Ga2TiO4(OH)2 in C2/c
functional: ML-DFT-r2SCAN
frequency of the highest polar LO mode: 3729 cm⁻¹

tetragonal N24H20BRb in I-42m
functional: ML-r²SCAN+rVV10 and r²SCAN
frequency of the highest polar LO mode: 3768 cm⁻¹